stack with a mixed oxide of vanadium (75%) and cesium (25%) between amorphous SiO2 and amorphous HfO2 by ML-r²SCAN (remark: a learned potential made the glass; this method failed a lab check; the HfO2 is largely crystalline) → threshold voltage shift -0.88 V
stack with a mixed oxide of terbium (75%) and gadolinium (25%) between amorphous SiO2 and amorphous HfO2 by ML-r²SCAN (remark: a learned potential made the glass; this method failed a lab check; the HfO2 is largely crystalline) → threshold voltage shift -0.42 V